A neutral S vacancy in LiCuMgSnS4 (Pc) (S-rich) was studied in ML-r2SCAN+rVV10, where its E_form equals 2.2 eV.